Predictions of a model fitted to DFT:

We ran ML-r2SCAN+rVV10 with HSE06 band edges on cubic BaTe(100) on a rhombohedral IrF3(10-11) substrate and found that its valence band offset ΔEv (positive if lower in the substrate) is 0.83 eV. When monoclinic ZrS3(001) on a cubic K2O(110) substrate, fit 2 is calculated with ML-r2SCAN+rVV10 with HSE06 band edges, the valence band offset ΔEv (positive if lower in the substrate) is -0.98 eV.